In place of calculations or measurements, all entries below give a machine-learned model's estimate of what the named method would yield. Some random noise has been added.

For the binding energy (drop in energy from two distant neutral defects to one neutral pair) of the Pt_i defect adjacent to substitutional La on the Be site in wurtzite BeO, ML-predicted HSE06 yields about 2.10 eV.
We report the ML-predicted r2SCAN interfacial work of separation (both surfaces relaxed, impurity retained by the one that binds it more strongly) for the interface between Pd(111) and wolframite-type ZnWO4(010) containing an amount of O equivalent to 0.60 ML (remark: not checked against measurements) as about 0.0 J/m2.
In the ML-predicted HSE06 description of a dopant-vacancy complex of composition SeAs2V in Ge, the vacancy-dopant cluster binding energy (amount by which the neutral cluster lies below all its isolated neutral parts) is about 5.3 eV.
For the pair binding energy (energy of the isolated neutral defects minus that of the neutral pair) of the Bi_O substitutional defect paired with the Pd-on-Ti substitution at nearest-neighbour distance in TiO2 (P42/mnm), ML-predicted HSE06 yields 3.6 eV.
Using ML-predicted r2SCAN+rVV10, we find that the relaxed separation work for Ni(001) on LiTaO3(11-20) (lithium niobate structure) with F at a coverage of 0.79 ML trapped beneath the film (remark: this method failed a lab check: a work of adhesion's change between two substrates) is about 1.1 J/m².
The ML-predicted r2SCAN+rVV10 number for the work of separation (relaxed, with the impurity staying on whichever surface gives the lower energy) of the Ba(110)/VC(110) (rock salt structure) junction incorporating 2.8 atoms/nm² of B (remark: this method has passed no lab check, and failed one on pairs that react) is 2.1 J/m2.
If ML-predicted HSE06 is used for substitutional Co on the Si site directly beside the C interstitial in SiGe (F-43m) (remark: all defects neutral), the resulting pairwise binding energy is 2.0 eV.
For ZrN(001) (rock salt structure) covered first with H at a coverage of 1.08 ML and then with Li(110) (remark: this method has passed no lab check, and failed one on pairs that react), we find the ML-predicted r2SCAN+rVV10 impurity-modified work of separation to be about 1.97 J/m².
Density functional theory with ML-predicted r2SCAN puts the work of separation after relaxation for a layer of Sb(0001) on a substrate of corundum-type Al2O3(0001) with F at 1.56 monolayer coverage sandwiched between them (remark: not checked against measurements) at 1.32 J/m².
The short answer is that the ML-predicted r2SCAN film-substrate work of separation (including relaxation, with the impurity remaining on the surface where it is more stable) for a layer of TiN(001) on a substrate of rock salt-type TaN(110) with 11.9 atoms of Zr per square nanometre sandwiched between them (remark: not checked against measurements) is 1.5 J/m2.
Within ML-predicted r2SCAN, the segregation energy for an extra Ni atom between lattice sites at the interface between amorphous Dy0.9Si0.1O1.55 and SiGe(001) (remark: an idealized interface; a learned potential made the glass) comes to about -0.6 eV.
We consider NiAl(110) in contact with tungsten carbide-type MoC(10-10) across an interface containing 9.5 atoms of N per square nanometre (remark: this method has passed no lab check, and failed one on pairs that react), for which the ML-predicted r2SCAN+rVV10 work of adhesion (energy per area to part the interface into relaxed surfaces, leaving the impurity where the energy is lower) is 2.82 J/m2.
Question: For Au(111)/rock salt-type NbC(110) with F at a coverage of 1/2 ML between film and substrate (remark: this method has passed no lab check, and failed one on pairs that react), what is the relaxed work of adhesion in ML-predicted r2SCAN+rVV10? Answer: 0.4 J/m2.
If you need the neutral-state binding energy for the nearest-neighbour configuration of a vacancy on the O sublattice and one Ge atom in place of a host Al atom in LaAlO3 (R-3c), ML-predicted HSE06 gives about 0.7 eV.
The entry for one Cl atom in an interstitial position directly beside the Cl interstitial in zinc-blende AlAs records the ML-predicted HSE06 binding energy (neutral pair relative to its separate neutral parts, positive if bound) as 1.2 eV.
